ML-DFT (r2SCAN) predicts that the interchange of one In atom and one Ga atom in In₂GaN₃ (Cmc2₁) (charge: 0) has an energy to exchange two nearby atoms of 0.04 eV.
ML-DFT (r2SCAN) predicts that the interchange of one Au atom and one C atom in AuCAs (P-1) (charge: 0) has an energy to exchange two nearby atoms of 3.95 eV.
ML-DFT (r2SCAN) gives the interchange of one Cu atom and one Si atom in copper metasilicate (P-1) (charge: 0) an energy to exchange two nearby atoms of 3.37 eV.
ML-DFT (r2SCAN) predicts that the interchange of one Pd atom and one Au atom in La₂Pd₆AuB (C2/m) (charge: 0) has an energy to exchange two nearby atoms of 0.45 eV.
ML-DFT (r2SCAN) predicts that Fe and Sb on each other's sites in FeSb (P63/mmc) (charge: 0) has an energy to exchange two nearby atoms of 3.78 eV.
ML-DFT (r2SCAN) predicts that In and W on each other's sites in NaIn6Ag2W (P4/mmm) (charge: 0) has an energy to exchange two nearby atoms of 1.84 eV.
ML-DFT (r2SCAN) gives the interchange of one Ru atom and one Co atom in MnCoRuSn (F-43m) (charge: 0) an energy to exchange two nearby atoms of -0.02 eV.
ML-DFT (r2SCAN) gives the interchange of one Pt atom and one Zr atom in Zr₆Fe₂Pt (Immm) (charge: 0) an energy to exchange two nearby atoms of 1.62 eV.